| crystal | theory | remark | result |
|---|---|---|---|
| junction between β-Ga₂O₃ and β-AlGaO₃, (010) orientation, at the in-plane lattice constant of β-In₀.₂₅Ga₁.₇₅O₃ | an ML model of a dielectric-dependent hybrid+SOC | this method failed a lab check | CBM of β-AlGaO₃ relative to β-Ga₂O₃ 1.02 eV |
| junction between AgTaO₃ and AgNbO₃, (001) orientation, at the in-plane lattice constant of SrTiO₃ | an ML model of a dielectric-dependent hybrid+SOC | this method failed a lab check | CBM of AgNbO₃ relative to AgTaO₃ -0.82 eV |
| junction between PbTiO₃ and KNbO₃, (001) orientation, at the in-plane lattice constant of PbSnO₃ | an ML model of a dielectric-dependent hybrid+SOC | this method failed a lab check | CBM of KNbO₃ relative to PbTiO₃ -0.38 eV |
| junction between LaGaO₃ and CaTiO₃, (001) orientation, at the in-plane lattice constant of LaAlO₃ | an ML model of a dielectric-dependent hybrid+SOC | this method failed a lab check | CBM of CaTiO₃ relative to LaGaO₃ -1.71 eV |
| junction between Ba₀.₅Sr₀.₅Hf₀.₅Sn₀.₅O₃ and Ba₀.₅Sr₀.₅ZrO₃, (001) orientation, at the in-plane lattice constant of KTa₀.₇₅Nb₀.₂₅O₃ | an ML model of a dielectric-dependent hybrid+SOC | this method failed a lab check | CBM of Ba₀.₅Sr₀.₅ZrO₃ relative to Ba₀.₅Sr₀.₅Hf₀.₅Sn₀.₅O₃ -1.13 eV |
| KTa0.5Sb0.5O3/KTaO3 on NaTaO3(001) | an ML model of a dielectric-dependent hybrid+SOC | this method failed a lab check | CBM of KTaO₃ relative to KTa₀.₅Sb₀.₅O₃ -1.31 eV |
| junction between PbHfO₃ and KTaO₃, (001) orientation, at the in-plane lattice constant of Sr₀.₅Ca₀.₅Sn₀.₂₅Ti₀.₇₅O₃ | an ML model of a dielectric-dependent hybrid+SOC | this method failed a lab check | CBM of KTaO₃ relative to PbHfO₃ -0.26 eV |
| junction between NaTa₀.₇₅Sb₀.₂₅O₃ and CaHf₀.₅Ge₀.₅O₃, (001) orientation, at the in-plane lattice constant of KTaO₃ | an ML model of a dielectric-dependent hybrid+SOC | this method failed a lab check | CBM of CaHf₀.₅Ge₀.₅O₃ relative to NaTa₀.₇₅Sb₀.₂₅O₃ 2.17 eV |
| junction between β-AlGaO₃ and β-AlIn₀.₂₅Ga₀.₇₅O₃, (2̄01) orientation, at the in-plane lattice constant of β-AlIn₀.₅Ga₀.₅O₃ | an ML model of a dielectric-dependent hybrid+SOC | this method failed a lab check | CBM of β-AlIn₀.₂₅Ga₀.₇₅O₃ relative to β-AlGaO₃ -0.15 eV |
| junction between PbHf₀.₂₅Ti₀.₇₅O₃ and Sr₀.₅Pb₀.₅TiO₃, (001) orientation, at the in-plane lattice constant of La₀.₅Bi₀.₅In₀.₅Lu₀.₅O₃ | an ML model of a dielectric-dependent hybrid+SOC | this method failed a lab check | CBM of Sr₀.₅Pb₀.₅TiO₃ relative to PbHf₀.₂₅Ti₀.₇₅O₃ 0.08 eV |
| YScO3/K0.5Na0.5TaO3 on BaSn0.75Ge0.25O3(001) | an ML model of a dielectric-dependent hybrid+SOC | this method failed a lab check | CBM of K₀.₅Na₀.₅TaO₃ relative to YScO₃ -2.56 eV |
| junction between β-Al₀.₅Ga₁.₅O₃ and β-Al₀.₅In₀.₂₅Ga₁.₂₅O₃, (010) orientation, at the in-plane lattice constant of β-AlGaO₃ | an ML model of a dielectric-dependent hybrid+SOC | this method failed a lab check | CBM of β-Al₀.₅In₀.₂₅Ga₁.₂₅O₃ relative to β-Al₀.₅Ga₁.₅O₃ -0.32 eV |
| β-Al1.5In0.25Ga0.25O3/β-AlGaO3 on β-Al0.5Ga1.5O3(010) | an ML model of a dielectric-dependent hybrid+SOC | this method failed a lab check | CBM of β-AlGaO₃ relative to β-Al₁.₅In₀.₂₅Ga₀.₂₅O₃ 0.16 eV |
| junction between KNbO₃ and LaInO₃, (001) orientation, at the in-plane lattice constant of KTaO₃ | an ML model of a dielectric-dependent hybrid+SOC | this method failed a lab check | CBM of LaInO₃ relative to KNbO₃ 2.15 eV |
| PbZr0.25Ti0.75O3/LaAl0.5Y0.5O3 on KTaO3(001) | an ML model of a dielectric-dependent hybrid+SOC | this method failed a lab check | CBM of LaAl₀.₅Y₀.₅O₃ relative to PbZr₀.₂₅Ti₀.₇₅O₃ 3.25 eV |
| β-Al1.25Ga0.75O3/β-Al1.5Ga0.5O3 on β-Al0.25Ga1.75O3(−201) | an ML model of a dielectric-dependent hybrid+SOC | this method failed a lab check | CBM of β-Al₁.₅Ga₀.₅O₃ relative to β-Al₁.₂₅Ga₀.₇₅O₃ 0.17 eV |